Within ML-r²SCAN, Ta2Ni6B24W3 (space group Immm) is found to have a single-crystal elastic constant C44 of 165 GPa.
Within ML-r²SCAN, Au2 Pt1 (space group Cmc2_1, #36) is found to have a single-crystal elastic constant C33 of 234 GPa.
MnGaV2O8 (space group P-1) (at 300 K) was studied in ML-r2SCAN+U, where its lattice thermal conductivity along [001] equals 5 W/mK.
a CoSi2(111)/RbBr(100) stack was studied in ML-r2SCAN+rVV10 with HSE06 band edges (remark: this method failed a lab check), where its hole Schottky barrier equals 2.0 eV.
B4 Cr2 Fe1 (space group Immm, #71) was studied in ML-r²SCAN, where its single-crystal elastic constant C11 equals 511 GPa.
Within ML-HSE, TaTe2Se2 (space group P4/mcc) is found to have an atomic volume of 27 Å3/atom.
Al0.74La0.19B0.07O1.286N0.143 glass was studied in ML-r2SCAN+rVV10 (remark: a learned potential made the glass), where its average cation coordination number equals 4.8.
Au2 Hf7 Pt4 (space group C2/m, #12) was studied in ML-r²SCAN, where its average interband ε₂ between 800 and 2500 nm equals 36.
Ba3V2Se3S4 (space group P63) was studied in ML-r2SCAN+rVV10, where its predicted ∂Eg/∂(ln V) equals 0.8 eV.
Within ML-r²SCAN, Sc2V2C3 (space group C2/m) is found to have a single-crystal elastic constant C66 of 134 GPa.
CB2O4 (space group Fdd2) was studied in ML-HSE06, on the structure from r2SCAN+U, of the electrons alone, at long wavelengths, where its n equals 1.57.
Rh1 Te2 (space group C2, #5) was studied in ML-r2SCAN+rVV10, where its cohesion energy equals 4.0 eV atom⁻¹.